1. Rb2WOH5 in I4mm: ML-r²SCAN+U+rVV10 mean electron effective mass 1.2 m_e
2. W3PoTe12O48 in P1: ML-r2SCAN mean electron effective mass 0.7 m_e
3. monoclinic NaCrZrS₄ in #6: ML-r2SCAN mean electron effective mass 1.0 m_e
4. tetragonal BaCaZrO₄ in #107: ML-r2SCAN mean electron effective mass 0.6 m_e
5. trigonal Ba₇Zn₇Ge₇Pd₂S₃₁ in #143: ML-r2SCAN mean electron effective mass 6 m_e
6. triclinic C₂₄H₂₄N₂O₂ in #2: ML-r²SCAN+rVV10 mean electron effective mass 5 m_e
7. Rb2PaF7 in C2/c: ML-r2SCAN mean electron effective mass 47 m_e
8. monoclinic Ca₁₅Te₁₀O₄₄ in #9: ML-r2SCAN mean electron effective mass 0.8 m_e
9. orthorhombic C₁₃H₁₅O₄P in #63: ML-r²SCAN+rVV10 mean electron effective mass 5 m_e
10. trigonal MgCd₂O₃ in #164: ML-r2SCAN mean electron effective mass 0.22 m_e
11. monoclinic Ti₂AgCl₆ in #6: ML-r²SCAN+U+rVV10 mean electron effective mass 8 m_e
12. tetragonal LiGa₃P₂Se₂ in #115: ML-r2SCAN mean electron effective mass 0.22 m_e
13. monoclinic CaCeSe₂I in #12: ML-r²SCAN+U mean electron effective mass 11 m_e
14. tetragonal Ta₄Cd₃H₈Se₁₆O₈ in #83: ML-r²SCAN+rVV10 mean electron effective mass 1.2 m_e
15. NaBrO2 in Imm2: ML-r2SCAN mean electron effective mass 0.8 m_e
16. Cs6RbSi44H9 in P4/mmm: ML-r2SCAN mean electron effective mass 0.4 m_e
17. triclinic KPuH₂Br₈ in #2: ML-r²SCAN+rVV10 mean electron effective mass 16 m_e
18. Cd4Te3Se in I-42m: ML-r2SCAN mean electron effective mass 0.10 m_e
19. cubic NiB₃₂As₃₂ in #215: ML-r2SCAN mean electron effective mass 0.5 m_e
20. monoclinic Rb₃AlF₆ in #14: ML-r2SCAN mean electron effective mass 0.5 m_e
21. LaNp2Tl3AuSe3S4 in Cmcm: ML-r²SCAN+rVV10 mean electron effective mass 5 m_e
22. CsPbHgBr5 in C2/c: ML-r²SCAN+rVV10 mean electron effective mass 0.6 m_e
23. monoclinic KBaScSi₂O₇ in #11: ML-r2SCAN mean electron effective mass 1.2 m_e
24. monoclinic RbPaOS₂ in #11: ML-r2SCAN mean electron effective mass 26 m_e
25. KP3S8 in P-3: ML-r2SCAN mean electron effective mass 1.9 m_e
26. monoclinic TiNbAl₃B₆W₃O₂₂ in #14: ML-r²SCAN+U mean electron effective mass 16 m_e
27. monoclinic LaSm₃Mo₄I₄O₁₆ in #12: ML-r2SCAN mean electron effective mass 3 m_e
28. rhombohedral K₂AgBiCl₆ in #146: ML-r²SCAN+rVV10 mean electron effective mass 0.9 m_e
29. triclinic BaMn₃CrIn₃F₁₇ in #2: ML-r²SCAN+U mean electron effective mass 0.9 m_e
30. orthorhombic LiSiON in #29: ML-r²SCAN+rVV10 mean electron effective mass 0.5 m_e
31. rhombohedral Sr₃GePdO₆ in #167: ML-r2SCAN mean electron effective mass 8 m_e
32. orthorhombic Rb₂AuSb in #63: ML-r²SCAN+rVV10 mean electron effective mass 0.4 m_e